Machine-learning estimates, not calculations

| compound | system | method | result |
|---|---|---|---|
| diamond (C) | Bi–H defect pair (Bi_C–Hᵢ) | ML-HSE06 | binding energy for Bi_C′ + Hᵢ× → (Bi_C–Hᵢ)′ (> 0 is attractive) 0.9 eV |
| Si | vacancy-mediated Zr diffusion on the Si sublattice, neutral charge state | surrogate HSE06 | migration barrier 2.32 eV |